Estimates from a network trained on simulations (not calculations)

[ML-r2SCAN] glassy TaHfTiOx (Ta:Hf:Ti = 61:21:18) (remark: a learned potential made the glass): static dielectric constant = 19.7
[ML-r2SCAN] glassy Si-Zr-O-N (cation ratio Si:Zr = 64:36, N/(N+O) = 0.26) (remark: a learned potential made the glass): static dielectric constant = 10.4
[ML-r2SCAN] glassy calcium magnesium oxide (Ca0.86Mg0.14O) (remark: a learned potential made the glass): static dielectric constant = 13.4
[ML-r2SCAN] glassy PbScOx (Pb:Sc = 61:39) (remark: a learned potential made the glass): static dielectric constant = 20.4